Within ML-r2SCAN+rVV10 with HSE06 band edges, tetragonal Zr$_2$Ni(211) on top of trigonal Mg$_3$Sb$_2$(0001) (remark: this method failed a lab check) is found to have an electron barrier of -0.04 eV. Lithium at the magnesium position (Li$_{\mathrm{Mg}}$) in ordered Mg$_{0.5}$Zn$_{0.5}$O (P3m1, trigonal) was studied in an ML model of the study of a defect (r2SCAN, against HSE06's band edges, with one trapped carrier's self-interaction removed) (remark: further charges may be stable), where its defect's formation energy in mid-gap, under the growth that favours it equals 0.61 eV. Within ML-r2SCAN, the neutral calcium vacancy (V$_{\mathrm{Ca}}$) in Ca$_{14}$Mg$_3$Mn$_2$AsN$_{13}$ (P2$_1$2$_1$2, orthorhombic) (Ca-rich conditions) is found to have a defect formation energy of 3.12 eV. Rb$_2$AgNbTe$_4$ (Fddd, orthorhombic) was studied in ML-HSE06, where its estimated band gap equals 1.71 eV. Within ML-r2SCAN, Sm2Y (R-3m) (remark: 4f levels left out) is found to have an estimated band gap of 0.00 eV. Sr$_2$CuO$_2$Br$_2$ (I4/mmm, tetragonal) was studied in ML-r2SCAN (remark: without LO-TO splitting), where its top optical phonon equals 484 cm⁻¹. rhombohedral BaGeF$_6$(11$\bar{2}$0) with a cubic Sc$_3$InN(110) overlayer was studied in ML-r2SCAN+rVV10 (remark: this method failed a lab check), where its work of separation equals 1.52 J/m². Oxygen vacancy migration in Pb$_4$HfTi$_3$O$_{12}$ (I4mm, tetragonal) (ion charge: -2, path: the easiest) was studied in ML-r2SCAN on a learned potential's paths, where its migration barrier equals 0.65 eV. the Rh(001)/NaTaO$_3$(010) (orthorhombic perovskite type) interface was studied in ML-r2SCAN+rVV10 with HSE06 band edges, where its electron barrier equals 0.67 eV. La4RhCuTe2 (P2/m) was studied in ML-r2SCAN+rVV10, where its bulk modulus equals 58 GPa. a-As$_{14}$Se$_{65}$Si$_{21}$ was studied in an ML model of a learned potential, where its density equals 3.43 g/cm³. La$_{12}$Bi$_3$NbO$_{28}$ (C2/m, monoclinic) was studied in ML-HSE06, where its electronic permittivity equals 4.24.